| compound | space group | system | functional | isotopically pure lattice thermal conductivity [W m-1 K-1] |
|---|---|---|---|---|
| As3CsHf2O12 | No. 167 | 300 K | ML-r²SCAN | 1.55 |